None of the values below was calculated or measured; each is a machine-learned estimate of what the named method would yield. Some random noise has been added.

ML-r2SCAN+rVV10 predicts the relaxed work of adhesion for the Cu(111)/Al2O3(11-20) (corundum structure) interface with an amount of O equivalent to 1/4 ML (remark: this method failed a lab check: a work of adhesion's change between two substrates) to be about 1.9 J/m2.
The complex binding energy (sum of the two neutral formation energies minus that of the neutral pair) that ML-HSE06 assigns to Ca occupying one Zn site directly beside the Te monovacancy in zinc-blende ZnTe is about 1.1 eV.
Here the binding energy (cost of moving the two defects far apart, all species neutral) for a single H atom replacing F and one Sn atom in place of a host Ca atom side by side in fluorite CaF2 is given by ML-HSE06 as 4.3 eV.
The entry for a layer of Ag(001) on a substrate of Ta2B(101) (CuAl2 structure) with N at 0.88 monolayer coverage sandwiched between them (remark: this method has passed no lab check, and failed one on pairs that react) records the ML-r2SCAN+rVV10 relaxed separation work (lower of the values for leaving the impurity on the film or on the substrate) as about 1.38 J/m².
Modelling N on the Si sublattice at an interface site in the Ta2Co/Si(001) stack (remark: an idealized interface) with ML-r2SCAN, one finds that the interface segregation energy (lowest-energy interface site minus semiconductor bulk site) is about -2.7 eV.
Note that the ML-HSE06 neutral complex binding energy for the first-neighbour pair formed by one Si atom in place of a host O atom and Zr on the Ti sublattice in anatase TiO2 is about -1.0 eV.
When the F_i defect and a single Ru interstitial side by side in silicon is treated with ML-HSE06, the pair dissociation energy (energy needed to split the neutral pair into isolated neutral defects) is about 0.6 eV.
The neutral-pair binding energy (positive when the pair is more stable than its separate neutral parts) for the 1NN complex of Cd occupying one Ge site with Cd on a host lattice site in Ge, according to ML-HSE06, is about 0.9 eV.
Turning to the S-on-Ge substitution in the first coordination shell of a single Co interstitial in Ge, the ML-HSE06 neutral-pair binding energy (positive when the pair is more stable than its separate neutral parts) amounts to 1.29 eV.
Note on an extra Ru atom between lattice sites at the plane of contact between Hf5Ge3 and Si(111) (remark: an idealized interface): best-site segregation energy with ML-r2SCAN is -2.9 eV.
The relaxed film-substrate work of separation obtained with ML-r2SCAN for Rh(111) on Sr-ended orthorhombic perovskite-type SrHfO3(101) with Cl at a coverage of 1/2 ML where the two meet (remark: not checked against measurements) is 0.6 J/m2.
For an interface holding a sheet density of 8.5e14 Cl atoms per cm² between Pd(111) and BeO(10-10) (wurtzite structure) (remark: not checked against measurements), the interfacial work of separation expected from ML-r2SCAN is about 0.1 J/m².
ML-r2SCAN puts the separation energy per unit area (after relaxation, impurity kept on the side that minimizes the energy) for AgMg(110) bonded to orthorhombic perovskite-type LaScO3(100) with an amount of Cl equivalent to 0.58 ML in between (remark: not checked against measurements) at 0.8 J/m2.
We report the ML-r2SCAN segregation energy for the vanadium interstitial where W5Si3 (W5Si3 type) meets Si(111) (remark: an idealized interface) as -2.7 eV.
The table lists the ML-HSE06 complex binding energy (sum of the two neutral formation energies minus that of the neutral pair) for an extra Nb atom between lattice sites next to the Te-on-Si substitution in silicon as about 1.0 eV.
The ML-HSE06 data give the binding energy (drop in energy from two distant neutral defects to one neutral pair) for the nearest-neighbour configuration of the C_Se substitutional defect and Bi substituting for Se in ZnSe as 0.81 eV.
Based on ML-HSE06, the pairwise binding energy for one Pd atom in an interstitial position paired with La substituting for Ti at nearest-neighbour distance in SrTiO3 (I4/mcm) (remark: all defects neutral) is estimated at about 2.9 eV.
If you need the pairwise binding energy for Ga occupying one Ge site next to one Cd atom in place of a host Si atom in SiGe, ordered as zinc blende (the real alloy is random) (remark: all defects neutral), ML-HSE06 gives 0.49 eV.
